Estimates, from a fitted model

Each compound, then its ML-estimated volume per atom [Å³]
Tl$_3$NaPb$_4$ is 29.0
Cs4MoSe5 is 39.4
Sr$_3$Nb$_2$O$_{7.36}$S$_{0.64}$ is 15.23
KCu3P2.7As0.3O8F6 is 12.79
B4CeOs4 is 12.38
NaNdSnO4 is 13.65
H$_3$BrN$_2$O (space group I4$_1$/a, no. 88) is 12.34
InSb$_{0.98}$N$_{0.02}$ is 33.7